Estimated by a model fitted to DFT

Formula; Functional; Remark; Work of separation W_sep [J/m^2]
tetragonal ZrAl3(001) deposited on tetragonal Cr5B3(001); surrogate r2SCAN+rVV10; -; 5.3
Nb(110) on Si-ended RuSi(111) (caesium chloride structure); surrogate r2SCAN+rVV10; this method has passed no lab check, and failed one on pairs that react; 4.1
orthorhombic ScAlO3(110) deposited on orthorhombic OsP2(010); surrogate r2SCAN+rVV10; -; 1.3
tetragonal Hf3Si2(100) deposited on cubic Al(110); surrogate r2SCAN+rVV10; -; 3.2
rhombohedral Bi4Se3(0001) deposited on cubic YPt2(111); surrogate r2SCAN+rVV10; -; 2.5
Pm-3m PbTiO3(110) on I4/mmm Tb2O2Te(103); surrogate r2SCAN+rVV10; -; 1.4
hexagonal Zn(0001) deposited on tetragonal IrO2(110); surrogate r2SCAN+rVV10; -; 2.1
cubic BaS(100) deposited on rhombohedral B6P(10-11); surrogate r2SCAN+rVV10; -; 1
Fm-3m Pd(111) on P63/mcm Ti5Si3(0001); surrogate r2SCAN+rVV10; -; 4.7
orthorhombic ZrPtGe(001) deposited on orthorhombic Ti2Se(010); surrogate r2SCAN+rVV10; -; 3.1
Fm-3m Ag(100) on Pnma PtGe(001); surrogate r2SCAN+rVV10; -; 2
cubic SmRh(100) deposited on cubic V3Ge(110); surrogate r2SCAN+rVV10; -; 5.1